Estimates for ideal, clean interfaces

- CoGa (110) [Pm$\bar{3}$m]/Li$_{2}$CeP$_{2}$ (0001) [P$\bar{3}$m1] stack: estimated r2SCAN+rVV10 (remark: this method failed a lab check: work of separation) W$_{sep}$ 1.08 J m-2